Estimates for ideal, clean interfaces

{"compound": "Pm-3m CoGa(110) on Fm-3m NaBr(110)", "method": "ML-predicted r²SCAN+rVV10", "remark": "this method failed a lab check: work of separation", "work of separation [J/m²]": 0.6}
{"compound": "tetragonal FePd(101)/rhombohedral Pt2Te3(0001) junction", "method": "ML-predicted r²SCAN+rVV10", "work of separation [J/m²]": 1.5}
{"compound": "tetragonal VNi3(001)/cubic GaAs(100) junction", "method": "ML-predicted r²SCAN+rVV10", "remark": "this method failed a lab check: work of separation", "work of separation [J/m²]": 3.3}
{"compound": "tetragonal BiOCl(001)/monoclinic La2Si2O7(011) junction", "method": "ML-predicted r²SCAN+rVV10", "work of separation [J/m²]": 0.3}
{"compound": "tetragonal ZrH2(112)/SiO2(001) [P41212] junction", "method": "ML-predicted r²SCAN+rVV10", "remark": "this method failed a lab check: work of separation", "work of separation [J/m²]": 2.3}
{"compound": "I41/amd Mo2N(100) on R-3c Ti2O3(0001)", "method": "ML-predicted r²SCAN+rVV10", "work of separation [J/m²]": 2.1}
{"compound": "rhombohedral MoS2(0001)/cubic CsCl(110) junction", "method": "ML-predicted r²SCAN+rVV10", "work of separation [J/m²]": 0.3}
{"compound": "tetragonal CoGa3(111)/rhombohedral La2GeI2(0001) junction", "method": "ML-predicted r²SCAN+rVV10", "remark": "this method failed a lab check: work of separation", "work of separation [J/m²]": 0.4}
{"compound": "hexagonal Hf5Si3(10-10)/orthorhombic Bi2Al4O9(100) junction", "method": "ML-predicted r²SCAN+rVV10", "remark": "this method failed a lab check: work of separation", "work of separation [J/m²]": 2.2}
{"compound": "hexagonal Ti(10-10)/trigonal MgBr2(0001) junction", "method": "ML-predicted r²SCAN+rVV10", "remark": "this method failed a lab check: work of separation", "work of separation [J/m²]": 0.3}
{"compound": "cubic ZnSe2(110)/orthorhombic LaYO3(001) junction", "method": "ML-predicted r²SCAN+rVV10", "work of separation [J/m²]": 1.3}
{"compound": "hexagonal TaB2(10-11)/rhombohedral RbLuSe2(10-14) junction", "method": "ML-predicted r²SCAN+rVV10", "remark": "this method failed a lab check: work of separation", "work of separation [J/m²]": 0.8}
{"compound": "cubic ScRh3(111)/rhombohedral Cr2O3(01-12) junction", "method": "ML-predicted r²SCAN+rVV10", "remark": "this method failed a lab check: work of separation", "work of separation [J/m²]": 2.4}
{"compound": "cubic AuZn(100)/cubic GaN(110) junction", "method": "ML-predicted r²SCAN+rVV10", "remark": "this method failed a lab check: work of separation", "work of separation [J/m²]": 2.3}
{"compound": "cubic VIr3(110)/orthorhombic InGaN2(100) [wurtzite (11-20)] junction", "method": "ML-predicted r²SCAN+rVV10", "remark": "this method failed a lab check: work of separation", "work of separation [J/m²]": 2.8}
{"compound": "hexagonal BN(0001)/hexagonal Na3P(10-10) junction", "method": "ML-predicted r²SCAN+rVV10", "work of separation [J/m²]": 0.2}
{"compound": "hexagonal MgB2(10-10)/orthorhombic Ti2Se(110) junction", "method": "ML-predicted r²SCAN+rVV10", "work of separation [J/m²]": 5.4}
{"compound": "I4/mmm In(101) on Fm-3m K2PtCl6(111)", "method": "ML-predicted r²SCAN+rVV10", "remark": "this method failed a lab check: work of separation", "work of separation [J/m²]": 0.4}
{"compound": "cubic ScPt(110)/orthorhombic BiInO3(100) junction", "method": "ML-predicted r²SCAN+rVV10", "remark": "this method failed a lab check: work of separation", "work of separation [J/m²]": 2.4}
{"compound": "tetragonal Hf2Si(001)/tetragonal PrOI(001) junction", "method": "ML-predicted r²SCAN+rVV10", "remark": "this method failed a lab check: work of separation", "work of separation [J/m²]": 0.7}
{"compound": "orthorhombic Ag3Sn(001)/cubic YZn(100) junction", "method": "ML-predicted r²SCAN+rVV10", "work of separation [J/m²]": 2.4}
{"compound": "Pt3Sn(111) on ZrSi(210) (FeB structure)", "method": "ML-predicted r²SCAN+rVV10", "remark": "this method has passed no lab check, and failed one on pairs that react", "work of separation [J/m²]": 3.4}
{"compound": "cubic TiRe(100)/cubic HfN(100) junction", "method": "ML-predicted r²SCAN+rVV10", "work of separation [J/m²]": 6.6}
{"compound": "P63/mmc PtSb(10-10) on P63/mcm Zr5Al3C(10-10)", "method": "ML-predicted r²SCAN+rVV10", "work of separation [J/m²]": 3}
{"compound": "cubic K3OI(110)/cubic Cu2O(110) junction", "method": "ML-predicted r²SCAN+rVV10", "work of separation [J/m²]": 1.3}
{"compound": "cubic NiSi2(111)/orthorhombic ZrSi2(001) junction", "method": "ML-predicted r²SCAN+rVV10", "work of separation [J/m²]": 2.2}
{"compound": "Tl(0001) on Li3PO4(110) (lithiophosphate structure)", "method": "ML-predicted r²SCAN+rVV10", "remark": "this method failed a lab check: a work of adhesion's change between two substrates", "work of separation [J/m²]": 0.3}
{"compound": "hexagonal ScB2(10-11)/hexagonal V2AlC(0001) junction", "method": "ML-predicted r²SCAN+rVV10", "work of separation [J/m²]": 4.1}
{"compound": "cubic PdAs2(111)/cubic Li2Se(111) junction", "method": "ML-predicted r²SCAN+rVV10", "remark": "this method failed a lab check: work of separation", "work of separation [J/m²]": 0.9}
{"compound": "interface between Rh(001) and Mo-terminated Mo3Si(001)", "method": "ML-predicted r²SCAN+rVV10", "remark": "this method has passed no lab check, and failed one on pairs that react", "work of separation [J/m²]": 5.4}
{"compound": "P63/mmc Ti2AlC(0001) on Pa-3 RuS2(100)", "method": "ML-predicted r²SCAN+rVV10", "remark": "this method failed a lab check: work of separation", "work of separation [J/m²]": 3.8}
{"compound": "cubic Ti2C(111)/cubic YH2(111) junction", "method": "ML-predicted r²SCAN+rVV10", "work of separation [J/m²]": 2.7}